Predictions of a model fitted to DFT for possibly hypothetical materials (not simulated directly)

Calculations on a (101) slab of CdHf in #123 with ML-r2SCAN yield a surface energy σ of 1.49 J m⁻².
Calculations on a (100) slab of hafnium titanate (HfTiO4) in #141 with ML-r2SCAN yield a surface energy σ of 0.87 J m⁻².
With ML-r2SCAN, we obtain for TaSb3O7 in #2 a r2SCAN electronic dielectric constant of 5.11.
Calculations on RhCoSi2 in #123 with ML-r2SCAN yield a formation energy per atom of -0.49 eV atom⁻¹.
Calculations on a-Ta0.42In0.27Te0.31 with ML-r2SCAN (remark: a learned potential made the glass) yield an ε(0) of 22.9.
With ML-HSE06, we obtain for interstitial hydrogen in ZnLu2O4 in #62 (remark: further charges may be stable) an E(+1/0) - E_VBM of 3.73 eV.
With ML-r2SCAN, we obtain for the (10-11) surface of Sc24Al3Ge4Au9 in P3m1 a surface energy σ of 1.39 J m⁻².
Calculations on VGaBa4O8 in #2 (temperature: 300) with ML-r2SCAN yield a direction-averaged phonon thermal conductivity of the isotopically pure crystal at 300 K from the Boltzmann transport equation with r2SCAN of 1.04 W/(m·K).
Calculations on RbEr2Cu3Se5 in Cmcm with ML-G0W0 with spin-orbit coupling (remark: 4f levels left out) yield a predicted energy band gap of 1.98 eV.
With ML-HSE06 on a learned potential's paths, we obtain for Cu_i migration in HgCu2GeS4 in #13 (ion charge: 1, path: the easiest) a migration barrier E_m of 0.22 eV.
With ML-r2SCAN with HSE06 band edges, we obtain for CrB on diamond(110) (remark: this method failed a lab check) an electron injection barrier of 4.32 eV.
Calculations on substitutional titanium on the tantalum site in lithium orthotantalate (Li3TaO4) in #15 with ML-HSE06 (remark: further charges may be stable) yield an E(0/-1) - E_VBM of 1.20 eV.